Surrogate-model predictions

We ran ML-r²SCAN on Cl migration by the vacancy mechanism in Y3Al5O12 (Ia-3d) (garnet, on O's site, paired with a vacancy of O, charge +1) and found that its migration barrier is 3.5 eV. We ran ML-predicted HSE06 on a substitutional arsenic impurity at the germanium site next to a substitutional lithium impurity at the germanium site in alpha-quartz germanium dioxide and found that its association energy for neutral defects (isolated defects minus complex) is 4.97 eV. When Si on Al's site next to interstitial Cl in rhombohedral LaAlO3 (R-3c) is calculated with estimated HSE06 (remark: shallow levels aren't counted), the transition level ε(+1/0) measured from the VBM is 3.02 eV. When a substitutional oxygen impurity at the carbon site next to a substitutional strontium impurity at the carbon site in 4H-silicon carbide is calculated with surrogate HSE06, the association energy for (O$_\text{C}$-Sr$_\text{C}$)$^{-2}$ from O$_\text{C}^{0}$ + Sr$_\text{C}^{-2}$ (isolated defects minus complex) is 1.82 eV. When Sn on Al's site next to interstitial Co in wurtzite AlN (P63mc) is calculated with ML-HSE06, the association energy for (Sn$_\text{Al}$-Co$_\text{i}$)$^{-2}$ from Sn$_\text{Al}^{-1}$ + Co$_\text{i}^{-1}$ (isolated defects minus complex) is 0.83 eV. When Be migration by the interstitial mechanism in BAs (F-43m) (zinc-blende, charge +2) is calculated with surrogate r²SCAN, the migration barrier is 1.11 eV. We ran ML-HSE06 on a substitutional hafnium impurity at the scandium site next to a substitutional phosphorus impurity at the scandium site in cubic scandium oxide (Ia-3) (remark: shallow levels aren't counted) and found that its transition level ε(+3/+1) measured from the VBM is 3.63 eV. We ran ML-estimated HSE06 on C on Ga's site next to Sn on Ga's site in zinc-blende GaSb (F-43m) (remark: shallow levels aren't counted) and found that its transition level ε(+2/0) measured from the VBM is 0.39 eV. We ran ML-predicted HSE06 on a substitutional carbon impurity at the oxygen site next to a substitutional tungsten impurity at the hafnium site in ferroelectric orthorhombic hafnium oxide and found that its association energy for (C$_\text{O}$-W$_\text{Hf}$)$^{+4}$ from C$_\text{O}^{+2}$ + W$_\text{Hf}^{+2}$ (isolated defects minus complex) is 0.97 eV. We ran ML-HSE06 on a substitutional potassium impurity at the boron site next to a substitutional oxygen impurity at the nitrogen site in h-boron nitride and found that its association energy for (K$_\text{B}$-O$_\text{N}$)$^{-1}$ from K$_\text{B}^{-2}$ + O$_\text{N}^{+1}$ (isolated defects minus complex) is 4.97 eV. We ran ML-predicted HSE06 on S on Si's site next to interstitial Fe in diamond cubic Si (Fd-3m) and found that its association energy for neutral defects (isolated defects minus complex) is 0.96 eV. We ran ML-HSE06 on a substitutional beryllium impurity at the zirconium site next to a substitutional yttrium impurity at the zirconium site in monoclinic zirconia (P2$_1$/c) (remark: shallow levels aren't counted) and found that its transition level ε(0/-1) measured from the VBM is 1.02 eV. We ran ML-predicted HSE06 on substitutional silver next to substitutional nitrogen in cubic carbon (C) (Fd-3m) and found that its association energy for neutral defects (isolated defects minus complex) is 5.58 eV. We ran ML-predicted HSE06 on a substitutional tungsten impurity at the aluminum site next to an interstitial potassium atom in aluminum arsenide (AlAs) (remark: shallow levels aren't counted) and found that its transition level ε(+3/+2) measured from the VBM is 0.2 eV. When Be on Al's site next to Ca on Al's site in alpha-Al2O3 (R-3c) is calculated with estimated HSE06 (remark: shallow levels aren't counted), the transition level ε(+1/0) measured down from the CBM is 7.19 eV. We ran estimated HSE06 on a substitutional magnesium impurity at the gallium site next to a substitutional silicon impurity at the zinc site in monoclinic IGZO (InGaZnO$_4$) (P2/m) (ordered alloy) and found that its association energy for (Mg$_\text{Ga}$-Si$_\text{Zn}$)$^{+1}$ from Mg$_\text{Ga}^{-1}$ + Si$_\text{Zn}^{+2}$ (isolated defects minus complex) is 0.79 eV. When an interstitial fluorine atom next to the tellurium self-interstitial in cadmium telluride (CdTe) is calculated with ML-HSE06 (remark: shallow levels aren't counted), the transition level ε(+1/0) measured from the VBM is 0.44 eV. When a substitutional indium impurity at the gallium site next to a substitutional molybdenum impurity at the gallium site in beta-gallium oxide is calculated with ML-HSE06, the association energy for (In$_\text{Ga}$-Mo$_\text{Ga}$)$^{+2}$ from In$_\text{Ga}^{0}$ + Mo$_\text{Ga}^{+2}$ (isolated defects minus complex) is -0.03 eV. We ran ML-predicted HSE06 on a substitutional indium impurity at the gallium site next to an interstitial chlorine atom in gallium phosphide (GaP) and found that its association energy for Fermi energy at the valence band edge (isolated defects minus complex) is 0.09 eV. We ran ML-predicted HSE06 on a substitutional niobium impurity at the magnesium site next to an interstitial iron atom in magnesium oxide (MgO) and found that its association energy for (Nb$_\text{Mg}$-Fe$_\text{i}$)$^{+1}$ from Nb$_\text{Mg}^{+1}$ + Fe$_\text{i}^{0}$ (isolated defects minus complex) is 0.63 eV. We ran estimated HSE06 on migration of the tantalum interstitial in zinc telluride (ZnTe) (3+ charge state) and found that its migration barrier is 1.5 eV. When a substitutional beryllium impurity at the indium site next to a substitutional chlorine impurity at the oxygen site in bixbyite indium oxide is calculated with ML-HSE06, the association energy for Fermi energy at mid-gap (isolated defects minus complex) is 1.37 eV. When a substitutional copper impurity at the zirconium site next to a substitutional gallium impurity at the zirconium site in zircon (ZrSiO$_4$) is calculated with ML-predicted HSE06, the association energy for (Cu$_\text{Zr}$-Ga$_\text{Zr}$)$^{-3}$ from Cu$_\text{Zr}^{-2}$ + Ga$_\text{Zr}^{-1}$ (isolated defects minus complex) is -0.23 eV. When a substitutional aluminum impurity at the silicon site next to a substitutional tellurium impurity at the oxygen site in α-quartz silica is calculated with ML-predicted HSE06, the association energy for (Al$_\text{Si}$-Te$_\text{O}$)$^{+3}$ from Al$_\text{Si}^{+1}$ + Te$_\text{O}^{+2}$ (isolated defects minus complex) is 4.33 eV. We ran ML-estimated HSE06 on a substitutional sulfur impurity at the nitrogen site next to a substitutional zinc impurity at the silicon site in sinoite (disilicon dinitride oxide) and found that its association energy for Fermi energy at mid-gap (isolated defects minus complex) is 2.34 eV. When a substitutional indium impurity at the silicon site next to a substitutional magnesium impurity at the silicon site in β-silicon nitride is calculated with ML-predicted HSE06, the association energy for (In$_\text{Si}$-Mg$_\text{Si}$)$^{-1}$ from In$_\text{Si}^{-1}$ + Mg$_\text{Si}^{0}$ (isolated defects minus complex) is 0.48 eV. We ran ML-estimated HSE06 on a substitutional antimony impurity at the silicon site next to an interstitial manganese atom in zincblende GeSi (ordered alloy) and found that its association energy for (Sb$_\text{Si}$-Mn$_\text{i}$)$^{+2}$ from Sb$_\text{Si}^{+1}$ + Mn$_\text{i}^{+1}$ (isolated defects minus complex) is -0.21 eV. We ran estimated HSE06 on Al on W's site next to As on Se's site in 2H-WSe2 (P63/mmc) (remark: shallow levels aren't counted) and found that its transition level ε(0/-1) measured down from the CBM is 0.98 eV. When a substitutional gallium impurity at the yttrium site next to a substitutional potassium impurity at the yttrium site in C-type yttrium oxide is calculated with surrogate HSE06, the association energy for (Ga$_\text{Y}$-K$_\text{Y}$)$^{-2}$ from Ga$_\text{Y}^{0}$ + K$_\text{Y}^{-2}$ (isolated defects minus complex) is 0.56 eV. We ran ML-HSE06 on a substitutional indium impurity at the tungsten site next to a substitutional magnesium impurity at the tungsten site in 2H-tungsten disulfide and found that its association energy for (In$_\text{W}$-Mg$_\text{W}$)$^{-3}$ from In$_\text{W}^{-2}$ + Mg$_\text{W}^{-1}$ (isolated defects minus complex) is -0.39 eV. We ran ML-predicted HSE06 on S on Ge's site next to Zn on Ge's site in diamond-cubic Ge (Fd-3m) and found that its association energy for neutral defects (isolated defects minus complex) is 2.47 eV. We ran ML-HSE06 on migration of the fluorine interstitial in anatase titanium dioxide (I4$_1$/amd) (1+ charge state) and found that its migration barrier is 1.98 eV.